ML estimates for materials that may not exist (not calculations)

Formula & Functional & Remark & n-SBH [eV] \\
\hline
hexagonal YGa$_2$ (0001) deposited on trigonal SrMg$_2$N$_2$ (10$\bar{1}$1) & ML-r2SCAN+rVV10 with HSE06 band edges & this method failed a lab check & 1.2 \\
cubic Au (111) deposited on orthorhombic CaZrO$_3$ (100) & ML-r2SCAN+rVV10 with HSE06 band edges & this method failed a lab check & 2.5 \\
cubic Pt (100) deposited on tetragonal ZrSiO$_4$ (100) & ML-r2SCAN+rVV10 with HSE06 band edges & this method failed a lab check & 2.7 \\
P-31m Ta2N(11-2-1) on C2/m Ga4GeO8(201) & ML-r2SCAN+rVV10 with HSE06 band edges & this method failed a lab check & 0.3 \\
tetragonal TaP (103) deposited on orthorhombic CaTiO$_3$ (010) & ML-r2SCAN+rVV10 with HSE06 band edges & this method failed a lab check & 0.5 \\
P42/mnm TaO2(100) on Pmn21 Ag3AsS4(010) & ML-r2SCAN+rVV10 with HSE06 band edges & this method failed a lab check & 0.5 \\
Cmcm TiSi2(021) on Pnma BaI2(001) & ML-r2SCAN+rVV10 with HSE06 band edges & this method failed a lab check & 1.9 \\
cubic HoTe (100) deposited on orthorhombic MgSiN$_2$ (010) & ML-r2SCAN+rVV10 with HSE06 band edges & this method failed a lab check; 4f levels left out & 2.4 \\
hexagonal TaB$_2$ (10$\bar{1}$2) deposited on monoclinic BiVO$_4$ (110) & ML-r2SCAN+rVV10 with HSE06 band edges & this method failed a lab check & 0.4 \\
cubic ZrN (100) deposited on orthorhombic ZrO$_2$ (110) & ML-r2SCAN+rVV10 with HSE06 band edges & this method failed a lab check & 1.0 \\
cubic Al (111) deposited on trigonal CaMg$_2$Bi$_2$ (10$\bar{1}$1) & ML-r2SCAN+rVV10 with HSE06 band edges & this method failed a lab check & 0.7 \\
monoclinic CuAl (001) deposited on cubic CaF$_2$ (111) & ML-r2SCAN+rVV10 with HSE06 band edges & this method failed a lab check & 2.7 \\
cubic HfN (100) deposited on tetragonal NiF$_2$ (110) & ML-r2SCAN+rVV10 with HSE06 band edges & this method failed a lab check & 2.1 \\
hexagonal Ti$_2$AlC (0001) deposited on trigonal Ba$_5$Nb$_4$O$_{15}$ (0001) & ML-r2SCAN+rVV10 with HSE06 band edges & this method failed a lab check & 0.4 \\
hexagonal WC (10$\bar{1}$0) deposited on orthorhombic CaH$_2$ (011) & ML-r2SCAN+rVV10 with HSE06 band edges & this method failed a lab check & 1.9 \\
P6/mmm YSi2(10-10) on Fm-3m CaO(100) & ML-r2SCAN+rVV10 with HSE06 band edges & this method failed a lab check & 1.8 \\